These notes report only estimates from a machine-learned model of what the named methods would give, not calculations or measurements. Some random noise has been added.

In ML-HSE06, the pair binding energy associated with the nearest-neighbour configuration of the S interstitial and Ti on the Sn sublattice in litharge-type SnO (remark: all defects neutral) is 2.09 eV.
Within ML-HSE06, the pair binding energy (neutral charge states, negative if unbound) for an extra F atom between lattice sites and a single Ru atom replacing Ge in adjacent positions in the GeO2 (P3121) lattice comes to 2.6 eV.
Turning to the nearest-neighbour pair of the Na_i defect and an interstitial Cu atom in rock-salt MgO, the ML-HSE06 binding energy (neutral pair relative to its separate neutral parts, positive if bound) amounts to 1.4 eV.
The ML-HSE06 result for the pair stabilization energy (energy saved by combining two neutral defects into a neutral complex) of rhombohedral LaAlO3 with one Be atom in place of a host La atom sitting right next to a single Nb interstitial is about 8.7 eV.
ML-HSE06 predicts the pair stabilization energy (energy saved by combining two neutral defects into a neutral complex) for a complex of an extra Ta atom between lattice sites and one Cu atom in an interstitial position at nearest-neighbour separation in SrTiO3 to be 0.4 eV.
Next is a complex of the F_i defect and the Cl interstitial at nearest-neighbour separation in anatase TiO2, where ML-HSE06 puts the neutral-pair binding energy (positive when the pair is more stable than its separate neutral parts) at 0.8 eV.
For a single Au atom replacing Te immediately neighbouring the Sr_Te substitutional defect in monolayer MoTe2, the binding energy (neutral pair relative to its separate neutral parts, positive if bound) at the ML-HSE06 level of theory is 0.74 eV.
The binding energy (neutral pair relative to its separate neutral parts, positive if bound) for the nearest-neighbour pair of an extra Nb atom between lattice sites and a single C atom replacing S in MoS2 (P63/mmc), according to ML-HSE06, is about 2.8 eV.
ML-HSE06 puts the binding energy (drop in energy from two distant neutral defects to one neutral pair) for a defect pair in GaN (P63mc) with the Se-on-N substitution next to an extra Li atom between lattice sites at 0.6 eV.
Our ML-HSE06 estimate of the neutral complex binding energy for a single Ni interstitial paired with one Au atom in place of a host Zn atom at nearest-neighbour distance in wurtzite ZnO is 3.8 eV.
For As at a site normally held by O immediately neighbouring the Li-on-Ce substitution in fluorite CeO2, ML-HSE06 gives the pair binding energy (energy of the isolated neutral defects minus that of the neutral pair) as about 3.9 eV.
The ML-HSE06 data give the binding energy (cost of moving the two defects far apart, all species neutral) for substitutional P on the Hf site paired with the Nb_i defect at nearest-neighbour distance in HfO2 (Pca21) as 3.9 eV.
Entry for Ba substituting for Si adjacent to Fe at an interstitial site in Si3N4: ML-HSE06 neutral complex binding energy = 7.10 eV.
ML-HSE06 complex binding energy (sum of the two neutral formation energies minus that of the neutral pair) for one H atom in place of a host O atom and Cd on the Al sublattice side by side in Al2O3 (R-3c): about 2.1 eV.
Note that the ML-HSE06 defect-pair binding energy for SnO2 (P42/mnm) containing one Cl atom in an interstitial position and the Ru_Sn substitutional defect as nearest neighbours (remark: all defects neutral) is 1.5 eV.
The binding energy (neutral pair relative to its separate neutral parts, positive if bound) that ML-HSE06 assigns to a defect pair in InP with interstitial Nb next to a single S interstitial is 1.57 eV.
